Estimates for ideal, clean interfaces

We ran ML-predicted r2SCAN+rVV10 on Pnma LaInO3(110) on Pmc21 ScAlN2(100) [wurtzite (11-20)] and found that its work of separation is 2.54 J/m².
When cubic Mo₃Ga(100)/trigonal platinum diselenide (0001) is calculated with ML-predicted r2SCAN+rVV10, the work of separation is 2.02 J/m².
When rhombohedral MgPdF₆(011̄2)/Ruddlesden-Popper Ca₃Ti₂O₇(110) is calculated with ML-predicted r2SCAN+rVV10, the work of separation is 1.21 J/m².
We ran ML-predicted r2SCAN+rVV10 on orthorhombic palladium diselenide (001)/monoclinic aluminum niobate (001) and found that its work of separation is 0.32 J/m².
When P4/mmm Ba2Nb5O9(001) on P42/nmc Zn3P2(001) is calculated with ML-predicted r2SCAN+rVV10 (remark: this method failed a lab check: work of separation), the work of separation is 0.9 J/m².
When cubic trimolybdenum silicide (111)/fcc platinum(110) is calculated with ML-predicted r2SCAN+rVV10, the work of separation is 5.36 J/m².
We ran ML-predicted r2SCAN+rVV10 on NaCl-type neodymium monotelluride (100)/cubic hafnium oxide (111) (remark: this method failed a lab check: work of separation) and found that its work of separation is 0.7 J/m².
We ran ML-predicted r2SCAN+rVV10 on cubic zirconium dodecaboride (100)/orthorhombic ruthenium diarsenide (010) (remark: this method failed a lab check: work of separation) and found that its work of separation is 2.38 J/m².
We ran ML-predicted r2SCAN+rVV10 on Pm-3n W(110) on Pm-3m LaPb3(110) and found that its work of separation is 2.7 J/m².
When antifluorite sodium oxide (111)/cubic ceria(111) is calculated with ML-predicted r2SCAN+rVV10, the work of separation is 0.92 J/m².
When Pm-3m TmIn3(110) on Fm-3m CaTe(100) is calculated with ML-predicted r2SCAN+rVV10 (remark: this method failed a lab check: work of separation), the work of separation is 0.73 J/m².
We ran ML-predicted r2SCAN+rVV10 on Fm-3m Ni(110) on Fm-3m TaC(100) and found that its work of separation is 2.99 J/m².
We ran ML-predicted r2SCAN+rVV10 on orthorhombic strontium metavanadate (100)/monoclinic vanadium pentoxide (001) and found that its work of separation is 0.3 J/m².
When cubic hafnium nitride (100)/fluorite-type praseodymium dihydride (110) is calculated with ML-predicted r2SCAN+rVV10, the work of separation is 1.36 J/m².
When bcc lithium(110)/rock-salt terbium nitride (100) is calculated with ML-predicted r2SCAN+rVV10 (remark: this method failed a lab check: work of separation), the work of separation is 1.22 J/m².
When orthorhombic ruthenium diboride (001)/cubic lithium antimonide (100) is calculated with ML-predicted r2SCAN+rVV10 (remark: this method failed a lab check: work of separation), the work of separation is 2.36 J/m².
We ran ML-predicted r2SCAN+rVV10 on cubic indium arsenide (111)A/rhombohedral nickel titanate (0001) and found that its work of separation is 1.23 J/m².
We ran ML-predicted r2SCAN+rVV10 on orthorhombic chrome carbide (100)/tetragonal neodymium oxybromide (001) (remark: this method failed a lab check: work of separation) and found that its work of separation is 0.69 J/m².
When cubic thorium(IV) phosphide (110)/trigonal germanium dioxide (101̄1) is calculated with ML-predicted r2SCAN+rVV10, the work of separation is 2.22 J/m².
When monoclinic zinc metavanadate (001)/monoclinic hafnium oxide (101̄) is calculated with ML-predicted r2SCAN+rVV10, the work of separation is 1.77 J/m².
We ran ML-predicted r2SCAN+rVV10 on tantalum nitride (112̄0) (P6̄m2)/cubic Laves phase HfMo₂(110) and found that its work of separation is 4.45 J/m².
When cubic SrPd₂(100)/orthorhombic zinc monoantimonide (100) is calculated with ML-predicted r2SCAN+rVV10 (remark: this method failed a lab check: work of separation), the work of separation is 1.93 J/m².
We ran ML-predicted r2SCAN+rVV10 on cubic Co₂MnSi(110)/trigonal MgAl₂C₂(101̄1) (remark: this method failed a lab check: work of separation) and found that its work of separation is 1.83 J/m².
When rock-salt gadolinium antimonide (100)/hcp osmium(101̄0) is calculated with ML-predicted r2SCAN+rVV10, the work of separation is 3.17 J/m².
We ran ML-predicted r2SCAN+rVV10 on orthorhombic Cu₂SnTe₃(101)/trigonal zirconium disulfide (0001) (remark: this method failed a lab check: work of separation) and found that its work of separation is 0.39 J/m².
When Fm-3m Pt(100) on I4/mcm CuAl2(101) is calculated with ML-predicted r2SCAN+rVV10, the work of separation is 4.98 J/m².
When hexagonal hafnium(0001)/cubic cadmium selenide (111)A is calculated with ML-predicted r2SCAN+rVV10 (remark: this method failed a lab check: work of separation), the work of separation is 2.5 J/m².
We ran ML-predicted r2SCAN+rVV10 on P63/mmc Pt2Si3(10-10) on Fm-3m ErAs(100) and found that its work of separation is 1.51 J/m².
When rhombohedral cesium oxide (101̄4)/rock-salt magnesium oxide (100) is calculated with ML-predicted r2SCAN+rVV10, the work of separation is 0.58 J/m².
When α-Al(100)/tetragonal CdZnTe₂(001) [zincblende (100)] is calculated with ML-predicted r2SCAN+rVV10 (remark: this method failed a lab check: work of separation), the work of separation is 0.63 J/m².
We ran ML-predicted r2SCAN+rVV10 on P63/mmc NiSb(10-11) on Fm-3m Pd(100) and found that its work of separation is 3.49 J/m².
We ran ML-predicted r2SCAN+rVV10 on rhombohedral bismuth(011̄2)/rock-salt mercury polonide (110) and found that its work of separation is 0.78 J/m².